{"formula": "Ga3InSc2Zn2", "sg": "No. 143", "xc": "ML-r²SCAN", "reflectance (550 nm) [%]": 60.7}
{"formula": "Au3FeIn4La2", "sg": "No. 115", "xc": "ML-r²SCAN", "reflectance (550 nm) [%]": 53.1}
{"formula": "GaAu6Zn5", "sg": "Cmmm", "xc": "ML-r²SCAN", "reflectance (550 nm) [%]": 72.9}
{"formula": "Co4Fe3Ga2Pd3", "sg": "No. 123", "xc": "ML-r²SCAN", "reflectance (550 nm) [%]": 58.8}
{"formula": "CaYSn2", "sg": "P4/mmm", "xc": "ML-r²SCAN", "reflectance (550 nm) [%]": 51.5}
{"formula": "GeP2U2", "sg": "No. 164", "xc": "ML-r²SCAN", "reflectance (550 nm) [%]": 42.9}
{"formula": "Au2HfMn", "sg": "No. 225", "xc": "ML-r²SCAN", "reflectance (550 nm) [%]": 47.4}
{"formula": "AlOPb4Y2", "sg": "No. 187", "xc": "ML-r²SCAN", "reflectance (550 nm) [%]": 63.7}
{"formula": "Er2Ir5P3", "sg": "No. 72", "xc": "ML-r²SCAN", "reflectance (550 nm) [%]": 45.7}
{"formula": "Cu4GaSi3Sr2", "sg": "No. 115", "xc": "ML-r²SCAN", "reflectance (550 nm) [%]": 56.7}
{"formula": "In4Sn4Y3", "sg": "No. 71", "xc": "ML-r²SCAN", "reflectance (550 nm) [%]": 66.0}
{"formula": "MgSc3Y", "sg": "No. 221", "xc": "ML-r²SCAN", "reflectance (550 nm) [%]": 51.6}